Surrogate-model predictions

## Cmce Bi2TeO6 (010)/I4/mmm Sr4As2O (001) interface
estimated r²SCAN+rVV10 results
work of separation: 1.44 J/m²

## F-43m SiC(110) on Fm-3m CsH(100)
estimated r²SCAN+rVV10 results
work of separation: 1.29 J/m²